formula	space group	theory	max. plasma freq. [eV]
Ca2MgIn	#123	ML-r2SCAN	5.2